Task: estimate the ML-r²SCAN+rVV10 result for P-3m1 MgI2(01-11) on P3221 SiO2(01-11) (remark: this method failed a lab check).
Answer: work of separation 0.84 J/m2

Task: estimate the ML-r²SCAN+rVV10 result for a Na (100) (Im-3m)/LaBr3 (11-20) (P6_3/m) junction (remark: this method failed a lab check).
Answer: work of separation 0.25 J/m2

Q: What does ML-r²SCAN+rVV10 give for R-3c LaAlO3(01-12) on Fm-3m MgTe(100) (remark: this method failed a lab check)?
A: The work of separation is 1.19 J/m2.

Q: What does ML-r²SCAN+rVV10 give for Pm-3m LaMg(110) on Fm-3m BaO(100) (remark: this method failed a lab check)?
A: The work of separation is 0.97 J/m2.

Q: What does ML-r²SCAN+rVV10 give for a LaBO3 (101) (Pnma)/SnO2 (100) (P4_2/mnm) junction, coincidence cell 2 (remark: this method failed a lab check)?
A: The work of separation is 0.86 J/m2.

Q: What does ML-r²SCAN+rVV10 give for a NdHg (110) (Pm-3m)/Ge (110) (Fd-3m) junction, coincidence cell 2 (remark: this method failed a lab check)?
A: The work of separation is 2.18 J/m2.

Q: What does ML-r²SCAN+rVV10 give for a LuRh2 (100) (Fd-3m)/CaCO3 (10-14) (R-3c) junction (remark: this method failed a lab check)?
A: The work of separation is 1.31 J/m2.

Task: estimate the ML-r²SCAN+rVV10 result for a NbO (100) (Pm-3m)/BiAlO3 (11-20) (R3c) junction (remark: this method failed a lab check).
Answer: work of separation 3.41 J/m2

Q: What does ML-r²SCAN+rVV10 give for a NiSb2 (110) (Pnnm)/HfZrO4 (101) (P-1) [baddeleyite (-101)] junction (remark: this method failed a lab check)?
A: The work of separation is 0.72 J/m2.

Q: What does ML-r²SCAN+rVV10 give for Pmc21 InGaN2(100) [wurtzite (11-20)] on P-6m2 WC(10-10) (remark: this method failed a lab check)?
A: The work of separation is 2.54 J/m2.

Q: What does ML-r²SCAN+rVV10 give for a Cu2ZnSiS4 (010) (Pmn2_1)/BaSi2O5 (100) (Pnma) junction (remark: this method failed a lab check)?
A: The work of separation is 0.25 J/m2.

Task: estimate the ML-r²SCAN+rVV10 result for a RbF (100) (Fm-3m)/BGa3N4 (010) (Cm) [wurtzite (11-20)] junction (remark: this method failed a lab check).
Answer: work of separation 0.79 J/m2

Q: What does ML-r²SCAN+rVV10 give for a PtAl (100) (P2_13)/NdAlO3 (01-12) (R-3c) junction (remark: this method failed a lab check)?
A: The work of separation is 1.74 J/m2.

Q: What does ML-r²SCAN+rVV10 give for a Ge2As2Te5 (0001) (P-3m1)/Cs2O (0001) (R-3m) junction (remark: this method failed a lab check)?
A: The work of separation is 0.41 J/m2.

Task: estimate the ML-r²SCAN+rVV10 result for an Al (111) (Fm-3m)/Pt2Si (100) (I4/mmm) junction, coincidence cell 3 (remark: this method failed a lab check).
Answer: work of separation 3.04 J/m2

Task: estimate the ML-r²SCAN+rVV10 result for a ScSi (111) (Cmcm)/TiB2 (0001) (P6/mmm) junction (remark: this method failed a lab check).
Answer: work of separation 4.17 J/m2